# Estimates from a network trained on simulations for known or invented materials (not simulated directly)

Compound	Functional	Remark	Electron barrier [eV]
ZrRh$_3$–GaN(000$\bar{1}$) interface	ML-r²SCAN with HSE06 band edges	this method failed a lab check	1.11
V2Ga5 on InAlAs2(110)	ML-r²SCAN with HSE06 band edges	this method failed a lab check	0.55
Nb3Sb on β-Ga2O3(100)	ML-r²SCAN with HSE06 band edges	this method failed a lab check	0.42
Ti$_3$Ga–β-Ga$_2$O$_3$($\bar{2}$01) interface	ML-r²SCAN with HSE06 band edges	this method failed a lab check	-0.32
PdSn$_3$–InAlAs$_2$(001) interface	ML-r²SCAN with HSE06 band edges	this method failed a lab check	0.61
Ta2Co on GaN(0001)	ML-r²SCAN with HSE06 band edges	this method failed a lab check	0.46
Y2Au on H-terminated diamond(111)	ML-r²SCAN with HSE06 band edges	this method failed a lab check	3.58
NiGa–In$_2$AsP(001) interface	ML-r²SCAN with HSE06 band edges	this method failed a lab check	0.03